Machine-learning estimates, not calculations

TiO2(100) [P42/mnm] on top of Rb2HgO2(110) was studied in estimated r2SCAN+rVV10, where its work of separation (WoS) equals 0.37 J m⁻². Within estimated r2SCAN+rVV10, TiH2(112) on top of Ca4As2O(001) (remark: this method failed a lab check: work of separation) is found to have a work of separation (WoS) of 1.54 J m⁻².